{"compound": "orthorhombic Bi₂SiO₅", "space_group": "Cmc2₁", "system": "(221)-oriented surface, from the bulk band edges", "method": "ML-r²SCAN", "ionisation energy [eV]": 6.7}
{"compound": "orthorhombic Bi₈Co₄Ho₁₅La₅", "space_group": "Pnma", "method": "ML-r²SCAN", "formation enthalpy [eV atom⁻¹]": -0.7}
{"compound": "rhombohedral Sr₆CaHfB₆O₁₈", "space_group": "R3̄", "system": "Si_B", "method": "ML-r²SCAN with HSE06 band edges", "remark": "further charges may be stable", "(0/-1) CTL above the VBM [eV]": 4.8}
{"compound": "a-HfO₂/SrW interface", "method": "ML-r²SCAN", "remark": "a learned potential made the glass", "work of separation W_sep without relaxation [J m-2]": 2.5}
{"compound": "CoAl (110)/Sn-terminated orthorhombic perovskite-type SrSnO₃ (010) interface", "method": "ML-r²SCAN+rVV10", "remark": "this method failed a lab check", "separation work [J m-2]": 2.2}
{"compound": "P-4m2 InGaP2(100) [zincblende (110)] on Fd-3m ZnGa2O4(100)", "method": "ML-r²SCAN+rVV10 with HSE06 band edges", "valence-band offset (film minus the substrate) [eV]": 2.9}
{"compound": "amorphous W53Pt27Si14B6", "method": "ML-r²SCAN", "remark": "a learned potential made the glass; the modulus is about 15% above a fully relaxed glass's", "Young's modulus of elasticity [GPa]": 189}
{"compound": "tetragonal AlMgCuPd", "space_group": "P4mm", "method": "ML-r²SCAN", "elastic shear modulus [GPa]": 49}
{"compound": "RbNbSi3O9", "space_group": "P-6c2", "system": "Si migration by the vacancy mechanism, charge: 2, path: the easiest", "method": "ML-r²SCAN on a learned potential's paths", "diffusion energy barrier [eV]": 2.0}
{"compound": "Ge₀.₃₄₃₇₅Si₀.₆₅₆₂₅/Ge₀.₆₅₆₂₅Si₀.₃₄₃₇₅, (110) orientation, at the in-plane lattice constant of GaAs", "method": "ML-HSE06 + spin-orbit coupling", "remark": "this method failed a lab check", "valence-band offset (first layer minus the second layer) [eV]": -0.2}
{"compound": "a-Sn₀.₆Hf₀.₄O₂ on a GaN substrate", "method": "ML-r²SCAN with hybrid band edges", "remark": "a learned potential made the glass; this method failed a lab check", "conduction-edge offset (insulator relative to the semiconductor) [eV]": -0.3}
{"compound": "BiInO3/Sr0.5Pb0.5HfO3 on BaZr0.75Sn0.25O3(001)", "method": "an ML model of a dielectric-dependent hybrid + spin-orbit coupling", "remark": "this method failed a lab check", "conduction-band offset (second layer minus the first layer) [eV]": 1.1}
{"compound": "monoclinic Ni₃Y₄Ge", "space_group": "Pm", "method": "ML-r²SCAN", "elastic shear modulus [GPa]": 28}
{"compound": "monoclinic Bi₄Pt₂Ba₃", "space_group": "C2/m", "method": "ML-r²SCAN+rVV10", "formation enthalpy [eV atom⁻¹]": -0.8}
{"compound": "monoclinic SrMoP₂O₈", "space_group": "C2/m", "method": "ML-HSE06", "predicted energy gap [eV]": 2.0}
{"compound": "β-Al0.25In0.25Ga1.5O3/β-Al1.25In0.5Ga0.25O3 on β-Al1.5Ga0.5O3(010)", "method": "an ML model of a dielectric-dependent hybrid + spin-orbit coupling", "remark": "this method failed a lab check", "conduction-band offset (second layer minus the first layer) [eV]": 0.4}
{"compound": "Ru (0001) on a hexagonal MoS₂ (0001) substrate", "method": "ML-r²SCAN+rVV10", "remark": "this method failed a lab check", "ideal work of separation (W_sep) [J m-2]": 1.6}
{"compound": "a-Nb₀.₃₇Ge₀.₀₇S₀.₅₆", "method": "ML-r²SCAN", "remark": "a learned potential made the glass", "static dielectric constant ε0": 17}
{"compound": "tetragonal Ga₂PdRh₄Sc", "space_group": "P4/mmm", "method": "ML-r²SCAN", "plasma energy [eV]": 3.0}
{"compound": "a-Ba₀.₄₅Al₀.₄Sr₀.₁₅O₁.₂", "method": "ML-r²SCAN+rVV10", "remark": "a learned potential made the glass", "Young's modulus of elasticity [GPa]": 57}
{"compound": "CoAl deposited on AlAs (110)", "method": "ML-r²SCAN", "specific interface energy γi [J m-2]": 1.5}
{"compound": "monolayer PtS2 on Al(100)", "method": "ML-r²SCAN+rVV10 with HSE06 band edges", "remark": "this method failed a lab check", "electron Schottky barrier [eV]": 1.1}
{"compound": "cubic Bi₁₂Ni₄Ba", "space_group": "Im3̄", "method": "ML-r²SCAN+rVV10, from the Fermi surface", "average plasma frequency ωp [eV]": 3.6}
{"compound": "tetragonal Al₂Re₂PrC", "space_group": "P4/mmm", "system": "(102)-oriented surface", "method": "ML-r²SCAN", "γ_surf [J m-2]": 2.0}